Neural-network predictions for known or invented materials

At the ML-HSE06 hybrid DFT level, BaNa2SrCO5 (C2/c) shows an electronic permittivity of 2.85.
At the ML-HSE06 hybrid DFT level, Ba$_{2}$Zr$_{7}$O$_{16}$ (R$\bar{3}$, rhombohedral) shows a static dielectric constant of 21.2.
At the ML-r2SCAN+rVV10 with HSE06 band edges level, Pt (111)/ML BiOI (remark: this method failed a lab check) shows an electron barrier of -0.13 eV.
According to ML-r2SCAN with HSE06 band edges, NbSn2 on AlGaN2(000-1) (remark: this method failed a lab check) has an electron barrier of 2.45 eV.
According to ML-r2SCAN+rVV10, W$_{3}$TeS$_{5}$ (P$\bar{6}$2m, hexagonal) has an estimated band gap of 0.68 eV.
According to ML-r2SCAN meta-GGA, Ho3Mn2O15 (Aea2) has an electronic permittivity by r2SCAN of 4.00.
At the ML-HSE06 with spin–orbit coupling level, the Ga$_{0.75}$In$_{0.25}$As/In$_{0.25}$Al$_{0.375}$Ga$_{0.375}$As heterojunction (substrate: InP(001)) (remark: this method failed a lab check) shows a hole barrier from the first layer into the second of 0.21 eV.
At the ML-r2SCAN meta-GGA level, V$_{2}$MoPd(211) surface (Fm$\bar{3}$m, cubic) shows a work function of 4.11 eV.
At the ML-r2SCAN meta-GGA level, Sr$_{2}$GeTe$_{2}$Se$_{2}$ (P2$_{1}$/m, monoclinic) shows an estimated band gap of 0.70 eV.
According to an ML model of the study of adsorption in HSE06 (starting from r2SCAN's structures), the (110) surface of SnCrAsO6 (P42nm) has an adsorption energy of H by HSE06 of -1.82 eV.
According to an ML model of a dielectric-dependent hybrid with spin–orbit coupling, β-Al1.25Ga0.75O3/β-Al0.5In0.25Ga1.25O3 on β-Al1.25Ga0.75O3(010) (remark: this method failed a lab check) has a hole barrier from the first layer into the second of -0.23 eV.
At the ML-HSE06 hybrid DFT level, CaPt$_{3}$ (P6$_{3}$/mmc, hexagonal) shows an estimated band gap of 0.00 eV.
According to ML-r2SCAN meta-GGA, MgInGa$_{2}$ (P4/mmm, tetragonal) has a formation energy of -0.01 eV/atom.
At the ML-r2SCAN meta-GGA level, LaCu$_{5}$W$_{2}$ (Immm, orthorhombic) shows a bulk modulus of 139 GPa.
According to ML-r2SCAN meta-GGA, Cu$_{6}$In (P4/mmm, tetragonal) has a shear modulus of 38.6 GPa.
According to an ML model of a learned potential, amorphous silicon yttrium titanium oxynitride (Y/(Si+Y+Ti) = 0.18, Ti/(Si+Y+Ti) = 0.04, N/(N+O) = 0.28) has a density of 3.09 g/cm³.